Ir(001) on B2O3(01−11) (trigonal boria structure)
functional: ML-r2SCAN+rVV10
remark: this method failed a lab check
work of separation: 0.50 J/m²

tetragonal AlBi₂O₂Se₂Cl [I4mm]
functional: ML-r2SCAN+rVV10
estimated band gap: 0.96 eV

hexagonal LaPO₄, at 300 kelvin
functional: ML-r²SCAN
isotopically pure lattice thermal conductivity: 4.0 W/(m K)

α-In₂Se₃ monolayer (octahedral In down) supported on TaN (100)
functional: ML-r2SCAN+rVV10 with HSE06 band edges
remark: this method failed a lab check
electron barrier: -0.29 eV

orthorhombic Cs₂Co₂Si₂Pt₃Se₆ [Pmn2₁], platinum vacancy, at the chemical potential limit most favorable to the defect
functional: ML-r2SCAN+rVV10 with HSE06 band edges
remark: further charges may be stable
formation energy with Fermi level in mid gap: 1.43 eV

monoclinic NdYO₄ [Cm]
functional: ML-r2SCAN+rVV10
remark: 4f levels left out
estimated band gap: 4.24 eV

rhombohedral RhCo₃Na₈Se₄ [R3̄m], neutral cobalt vacancy, μ_Co at the Co-rich limit
functional: ML-r2SCAN+rVV10
formation energy: 0.26 eV

Ta5C3 [P63/mmc]
functional: ML-r²SCAN
bulk modulus: 283 GPa

AlAs (100) on MoSe₂ (0001)
functional: ML-r2SCAN+rVV10 with HSE06 band edges
valence offset (film less substrate): 0.42 eV

Ti (0001) on top of KTaO₃ (110)
functional: ML-r2SCAN+rVV10
remark: this method failed a lab check
work of separation: 2.58 J/m²

monoclinic WSr₃O₆ [C2/m], strontium vacancy, at the chemical potential limit most favorable to the defect
functional: ML-r2SCAN with HSE06 band edges
remark: further charges may be stable
formation energy with Fermi level in mid gap: 1.24 eV

amorphous Ba2Nd2O5 on Ge7Sn
functional: ML-r2SCAN with hybrid band edges
remark: a learned potential made the glass; this method failed a lab check; 4f levels left out
electron barrier: 2.42 eV

ZnSe (110) on RbNdS₂ (0001)
functional: ML-r2SCAN+rVV10 with HSE06 band edges
remark: 4f levels left out
valence offset (film less substrate): -2.29 eV

Fr2LiGaF6 [P-3m1], Fe on Ga's site, in the growth that favours it most
functional: ML-r2SCAN with HSE06 band edges
remark: further charges may be stable
formation energy with Fermi level in mid gap: -0.24 eV

orthorhombic AuAgZnMgO₄ [Imm2], (101) facet
functional: ML-r2SCAN+rVV10
ionization energy: 5.35 eV

hexagonal GaPd₂Li [P6₃/mmc], (101̄3) facet
functional: ML-r²SCAN
work function: 3.88 eV

junction between NaTaO₃ and PbSnO₃ (substrate: KTa₀.₇₅Nb₀.₂₅O₃(001))
functional: an ML model of a dielectric-dependent hybrid+SOC
remark: this method failed a lab check
hole barrier from the first layer into the second: -0.60 eV

PbI₂ monolayer supported on W (110)
functional: ML-r2SCAN+rVV10 with HSE06 band edges
remark: this method failed a lab check
electron barrier: 1.06 eV

KAuF6 [R-3m]
functional: ML-r²SCAN
hole mass: 4.0 m_e

PdSn₄/AlSb (001) Schottky junction
functional: ML-r²SCAN
interface energy: 0.44 J/m²

MgGa3 [P63/mmc], Ga and Mg on each other's sites, charge: 0
functional: ML-r²SCAN
energy to exchange two nearby atoms: 0.42 eV

monoclinic VFeO [P2₁/c]
functional: ML-r²SCAN
formation energy: -1.21 eV per atom

non-crystalline Ta₀.₄₈Al₀.₃In₀.₂₂O₁.₉₈
functional: ML-r2SCAN+rVV10
remark: a learned potential made the glass
Young's modulus: 108 GPa

tetragonal Zn₅Cu₄Mn [P4/mmm]
functional: ML-r²SCAN
phonon-limited resistivity at 300 K: 8.3 μΩ cm